Source of all values: a machine-learned model estimating the named method's output, not calculations or measurements. Some random noise has been added.

Estimated relaxed work of separation (impurity left on the energetically preferred surface) for an overlayer of Bi(0001) on matlockite-type BiOCl(001) with 1.1e15 atoms/cm² of Mg at the buried interface (remark: this method failed a lab check: a work of adhesion's change between two substrates) (ML-estimated r2SCAN+rVV10): 0.2 J/m².
The entry for bixbyite-type In2O3(110) coated with CuPd(110), with 8.3 atoms of Al per square nanometre at the boundary (remark: not checked against measurements) records the ML-estimated r2SCAN film-substrate work of separation (including relaxation, with the impurity remaining on the surface where it is more stable) as 2.8 J/m2.
According to ML-estimated r2SCAN+rVV10, the work of separation after relaxation for Rh(001) in contact with polar orthorhombic hafnia-type ZrO2(100) across an interface containing 12.6 atoms/nm² of O (remark: this method failed a lab check: a work of adhesion's change between two substrates) equals 0.67 J/m2.
The relaxed separation work that ML-estimated r2SCAN+rVV10 assigns to a layer of CoAl(110) on a substrate of rhombohedral MoB2-type MoB2(10-14) with 11.4 atoms/nm² of O sandwiched between them (remark: this method has passed no lab check, and failed one on pairs that react) is about 1.2 J/m2.
For the relaxed work of separation (impurity left on the energetically preferred surface) of an interface holding O at a coverage of 0.75 ML between CuPd(110) and PtCoO2(01-12) (delafossite structure) (remark: not checked against measurements), ML-estimated r2SCAN yields 1.4 J/m2.
If you need the separation energy per unit area (after relaxation, impurity kept on the side that minimizes the energy) for NiAl(110) on TaB(111) (CrB structure) with 9.0e14 atoms/cm² of O trapped beneath the film (remark: this method has passed no lab check, and failed one on pairs that react), ML-estimated r2SCAN+rVV10 gives 1.7 J/m2.
With the ML-estimated r2SCAN functional, the relaxed separation work for In(101)/RhSi(110) (FeSi structure) with 7.6e14 C atoms per square centimetre between film and substrate (remark: not checked against measurements) works out to 1.1 J/m2.
The work of separation after relaxation that ML-estimated r2SCAN assigns to Nb(110)/SnO2(100) (rutile structure) with P impurities at 5.5e14 cm⁻² between film and substrate (remark: not checked against measurements) is 1.6 J/m2.
Note that the ML-estimated r2SCAN relaxed separation work (lower of the values for leaving the impurity on the film or on the substrate) for TaN-ended ε-Fe2N-type Ta2N(-12-11) coated with In(101), with 0.45 ML of C at the boundary (remark: not checked against measurements) is 0.54 J/m².
Modelling an overlayer of Ce(111) on MoB(110) (α-MoB structure) with 4.0e14 atoms/cm² of O at the buried interface (remark: this method has passed no lab check, and failed one on pairs that react) with ML-estimated r2SCAN+rVV10, one finds that the relaxed adhesion energy (work per area to split the interface, minimized over which surface keeps the impurity) is about 2.71 J/m2.
For the Re(0001)/Ta-ended CuAl2-type Ta2B(001) stack with C at a coverage of 1/2 ML between the layers (remark: this method has passed no lab check, and failed one on pairs that react), we find the ML-estimated r2SCAN+rVV10 relaxed work of separation (cost per unit area of detaching the film, with the impurity on the more favourable face) to be 5.14 J/m2.
If ML-estimated r2SCAN is used for the Nb(110)/rutile-type MgF2(101) interface with F at 8.5 atoms per nm² (remark: not checked against measurements), the resulting film-substrate work of separation (including relaxation, with the impurity remaining on the surface where it is more stable) is about 0.5 J/m2.
The ML-estimated r2SCAN functional places the work of adhesion (energy per area to part the interface into relaxed surfaces, leaving the impurity where the energy is lower) for the Pd(111)-on-Hf-ended SrHfO3(101) (orthorhombic perovskite structure) interface carrying 3.0e14 Cr atoms per square centimetre (remark: not checked against measurements) at 1.8 J/m2.
